Rough figures, taken from calculations and perturbed at random

{"formula": "zinc-blende BAs", "case": "Co diffusing interstitially, q=+1, unpaired electrons: 2", "xc": "approximate HSE06", "3D migration barrier [eV]": 2.19}
{"formula": "SiGe", "sg": "F-43m", "case": "Fe migration by the interstitial mechanism, ordered zinc-blende, charge 0, unpaired electrons: 2", "xc": "approximate HSE06", "remark": "The search reached its limit of time before it had tried every likely hop, so a lower path is likelier than usual", "3D migration barrier [eV]": 0.99}
{"formula": "3C-SiC", "case": "vacancy-assisted diffusion of substitutional Te on Si sites, q=+1, unpaired electrons: 1", "xc": "approximate r2SCAN", "3D migration barrier [eV]": 5.72}
{"formula": "BeO", "sg": "P63mc", "case": "H migration by the interstitial mechanism, wurtzite, charge +1", "xc": "approximate HSE06", "energy barrier for migration within the (0 0 1) plane [eV]": 0.64}
{"formula": "rutile GeO2", "case": "vacancy-assisted diffusion of substitutional Y on Ge sites, q=-5", "xc": "approximate HSE06", "remark": "The guest and the vacancy have formal charges of one sign, so they may repel, and be kept together only by the definition", "energy barrier for migration within the (1 1 0) plane [eV]": 3.17}
{"formula": "C", "sg": "Fd-3m", "case": "Sn migration by the vacancy mechanism, diamond-cubic, on C's site, paired with a vacancy of C, charge -2", "xc": "approximate r2SCAN", "remark": "r2SCAN's barrier changed by -0.90 eV from the smaller supercell to the larger, so it may not be converged in the cell's size", "3D migration barrier [eV]": 10.13}
{"formula": "zinc-blende InP", "case": "B diffusing interstitially, q=+3", "xc": "approximate HSE06", "remark": "The lowest form's or the saddle's largest moves, in the smaller cell and then in HSE06, add up to over 0.8 Å, so HSE06's value is less sure", "3D migration barrier [eV]": 0.95}
{"formula": "rutile TiO2", "case": "Ru diffusing interstitially, q=+2", "xc": "approximate r2SCAN", "remark": "The test that the top is a first-order saddle didn't settle", "barrier to migration in the [0 0 1] direction [eV]": 2.83}
{"formula": "fluorite-type CaF2", "case": "vacancy-assisted diffusion of substitutional Sc on Ca sites, q=-1", "xc": "approximate r2SCAN", "3D migration barrier [eV]": 2.11}
{"formula": "ZrO2", "sg": "P21/c", "case": "F migration by the interstitial mechanism, monoclinic, charge +1", "xc": "approximate r2SCAN", "remark": "The r2SCAN search in 96 sites also met a path whose top is at only about 1.8 eV; The lowest form's or the saddle's largest moves, in the smaller cell and then in HSE06, add up to over 0.8 Å, so HSE06's value is less sure; At the highest saddle the closed shell isn't the lowest electronic state; If the spin changes on the way, to 2 unpaired electrons, the barrier in r2SCAN could be as low as 1.91 eV", "energy barrier for migration within the (1 0 0) plane [eV]": 2.18}
{"formula": "GaN", "sg": "P63mc", "case": "Fe migration by the interstitial mechanism, wurtzite, charge +2, unpaired electrons: 4", "xc": "approximate HSE06", "energy barrier for migration within the (0 0 1) plane [eV]": 0.67}
{"formula": "In2O3", "sg": "Ia-3", "case": "Mo migration by the interstitial mechanism, bixbyite, charge +6", "xc": "approximate r2SCAN", "remark": "r2SCAN's barrier changed by -0.56 eV from the smaller supercell to the larger, so it may not be converged in the cell's size; In r2SCAN another form that isn't compact lies up to 0.7 eV below the one that the barrier counts from; The lowest form's or the saddle's largest moves, in the smaller cell and then in HSE06, add up to over 0.8 Å, so HSE06's value is less sure", "3D migration barrier [eV]": 2.54}
{"formula": "hexagonal La2O3", "case": "vacancy-assisted diffusion of substitutional In on La sites, q=-3", "xc": "approximate r2SCAN", "energy barrier for migration within the (0 0 1) plane [eV]": 1.7}
{"formula": "ordered zinc-blende In0.5Ga0.5As", "case": "Br diffusing interstitially, q=+1", "xc": "approximate r2SCAN", "energy barrier for migration within the (0 0 1) plane [eV]": 1.22}